Estimated by a model fitted to DFT

Fd-3m LaPt2(111) on P63/mmc Ti3Al(0001) by ML-estimated r2SCAN+rVV10 => ideal work of separation (W_sep) 3.39 J/m²
R-3m Sb(0001)/R-3m RbTbSe2(0001) interface by ML-estimated r2SCAN+rVV10 (remark: this method failed a lab check: work of separation) => ideal work of separation (W_sep) 0.25 J/m²
Pm-3m VRh3(110) on C2/m AlNbO4(110) by ML-estimated r2SCAN+rVV10 (remark: this method failed a lab check: work of separation) => ideal work of separation (W_sep) 1.99 J/m²
Pbam Y4C5(100) on Pmn21 AgCu2PS4(010) by ML-estimated r2SCAN+rVV10 (remark: this method failed a lab check: work of separation) => ideal work of separation (W_sep) 1.67 J/m²
P6_3/mmc Mg(0001)/Pm-3m K3AuO(110) interface by ML-estimated r2SCAN+rVV10 (remark: this method failed a lab check: work of separation) => ideal work of separation (W_sep) 0.26 J/m²
Pm-3m NiAl(110)/Fm-3m VH2(111) interface by ML-estimated r2SCAN+rVV10 => ideal work of separation (W_sep) 2.35 J/m²
Fm-3m Co(100) on R-3m BaTiF6(11-20) by ML-estimated r2SCAN+rVV10 (remark: this method failed a lab check: work of separation) => ideal work of separation (W_sep) 0.35 J/m²
R-3c Ni3C(01-12)/Fm-3m Th(100) interface by ML-estimated r2SCAN+rVV10 => ideal work of separation (W_sep) 4.18 J/m²
P6_3/mmc PdTe(0001)/I4/mcm Zr2Si(211) interface by ML-estimated r2SCAN+rVV10 => ideal work of separation (W_sep) 2.98 J/m²
P63/mcm Hf5Si3(10-10) on F-43m YPtSb(110) by ML-estimated r2SCAN+rVV10 (remark: this method failed a lab check: work of separation) => ideal work of separation (W_sep) 2.88 J/m²
Fm-3m Ni(110)/Pmna PdP2O6(010) interface by ML-estimated r2SCAN+rVV10 (remark: this method failed a lab check: work of separation) => ideal work of separation (W_sep) 1.1 J/m²
P6/mmm TaB2(10-11)/Immm RbO(011) interface by ML-estimated r2SCAN+rVV10 (remark: this method failed a lab check: work of separation) => ideal work of separation (W_sep) 0.49 J/m²
Pm-3m RbHgF3(110) on P42/mnm SnO2(110) by ML-estimated r2SCAN+rVV10 => ideal work of separation (W_sep) 1.1 J/m²
Fd-3m LuIr2(110) on Fm-3m YH2(110) by ML-estimated r2SCAN+rVV10 => ideal work of separation (W_sep) 3.25 J/m²
Pnma Ca2Ge(001) on P63/m Si3N4(10-10) by ML-estimated r2SCAN+rVV10 => ideal work of separation (W_sep) 2.85 J/m²
Fm-3m PtIn2(111)/P6_3/mmc Na3As(0001) interface by ML-estimated r2SCAN+rVV10 (remark: this method failed a lab check: work of separation) => ideal work of separation (W_sep) 0.83 J/m²
Fm-3m PtIn2(110) on F-43m CdTe(110) by ML-estimated r2SCAN+rVV10 (remark: this method failed a lab check: work of separation) => ideal work of separation (W_sep) 0.99 J/m²
Pnma SrHfO3(010)/Pbca PdSe2(001) interface by ML-estimated r2SCAN+rVV10 => ideal work of separation (W_sep) 0.76 J/m²
Pm-3m HoRh(110) on P3121 GeO2(10-10) by ML-estimated r2SCAN+rVV10 (remark: this method failed a lab check: work of separation) => ideal work of separation (W_sep) 3.51 J/m²
C2/m TaAs2(20-1)/Fm-3m CaF2(111) interface by ML-estimated r2SCAN+rVV10 (remark: this method failed a lab check: work of separation) => ideal work of separation (W_sep) 0.34 J/m²
P63/mmc TiSe(10-10) on Cmcm CaAg(001) by ML-estimated r2SCAN+rVV10 => ideal work of separation (W_sep) 1.15 J/m²
Au(111)–LiF(001) interface by ML-estimated r2SCAN+rVV10 (remark: this method failed a lab check: a work of adhesion's change between two substrates) => separation work 0.41 J/m²
Pm-3m AuZn(100)/P6/mmm TaB2(10-11) interface by ML-estimated r2SCAN+rVV10 => ideal work of separation (W_sep) 2.43 J/m²
Fddd BaAu2P4(001)/P-3m1 Cs2PtC2(10-10) interface by ML-estimated r2SCAN+rVV10 => ideal work of separation (W_sep) 0.49 J/m²